# Estimates from a network trained on simulations (not calculations)

With ML-r²SCAN, we obtain for LiCuAlBS4 (space group Pc, No. 7) a Young's modulus E of 99 GPa. With ML-r²SCAN, we obtain for ordered Zr3In0.5Al0.5 (space group P4/mmm, No. 123) a spectral reflectance R(λ) at 650 nm of 58 %. Calculations on a (010)-oriented surface of Zn3Te2S (space group Cmc21, No. 36) (from the bulk band edges) with ML-r²SCAN yield an electron affinity χ of 3.6 eV. With ML-r²SCAN, we obtain for CaY4Al5 (space group P4/mmm, No. 123) a Debye sound velocity vD of 3.4 km s⁻¹.